Machine-learning estimates, not calculations

formula & theory & remark & work of separation (WoS) [J m⁻²] \\
\hline
Ba$_{3}$MgNb$_{2}$O$_{9}$(11$\bar{2}$0)/Ge(110) interface & ML-estimated r²SCAN+rVV10 & - & 1.24 \\
NiB(110)/Bi$_{2}$O$_{2}$Se(103) interface & ML-estimated r²SCAN+rVV10 & this method failed a lab check: work of separation & 1.56 \\
V$_{3}$Sn(111)/SnSe$_{2}$(0001) interface & ML-estimated r²SCAN+rVV10 & this method failed a lab check: work of separation & 3.52 \\
NbAs(001)/Zr$_{2}$Se(110) interface & ML-estimated r²SCAN+rVV10 & - & 3.91 \\